## tetragonal YSc3Ag4 (P4/mmm, #123)
ML-r²SCAN results
bulk modulus B: 83 GPa